Estimates, from a fitted model

For each compound: ML-estimated band gap energy [eV]; ML-estimated volume per atom [Å³]; ML-estimated thermal conductivity [W/(m K)]
Cs0.4Rb0.6SbS2 is 2.3 31 0.81
Cs2NaCr0.3Ga0.7F6 is 4.7 17.0 1.09
Sr3BaPb0.25Ir0.75O6 is 0.8 15.8 1.53
Co0.68Cu0.32O is 1.2 9.8 7.2
Tl2SnAs1.8F0.2Se6 is 1.2 28 0.432
Sb2.3As0.7S2 is 1.0 25 0.96
AlKNi2Se4 is 0.8 23 1.75
MgSi0.4Ge0.6O3 (R-3, No. 148) is 6.5 9.4 6.7
Ag3NbS3.56Se0.44 is 2.3 25 0.64
MnSb4Cl1.94Br0.06O6 (P212121) is 2.7 18.5 1.33
Ag4Bi3P2Rb3S13 is 1.8 25 0.406
Br2C6H16P2Pb is 3.1 12.1 1.25
Ba3Ga4Li6S18Sn3 is 3.0 22 1.17
Mn0.02B0.98I3 is 3.1 39 1.63
AlKSe2 is 3.5 28 1.59
FeO9V3 is 1.7 13.9 2.73
B5.6Ca0.4O (R-3m, No. 166) is 3.0 8.0 31.7
Ba3In1.32La1.68Se8 (Pnma) is 2.3 30 0.63
Sr0.04Ca0.96CrO4 is 2.7 14.0 5.8
IrLa3O7 is 0.59 14.3 2.63
Al0.36Ga0.8As0.2P0.64 is 1.8 21 6.8
Mg0.99S0.01SnAs2 is 1.1 27 5.0
In0.71Ga0.29P is 1.7 24 15.8
Sr0.94Ba0.06Cl2 is 7.5 28 1.56
Ga2Li2Se6Si is 3.1 23 1.81
FeOSbS2 is 1.2 19.7 2.24
NiK2O1.9Br0.1 is 2.6 21 2.43
Na0.1Lu0.9SeO3 is 4.8 14.8 2.20
Cu0.1Ag0.9S is 1.2 20 0.416
AgGeLaS4 is 2.8 23 0.81
RbAlBr3 is 4.2 34 0.65
AsB4Cl9 is 4.5 26 1.81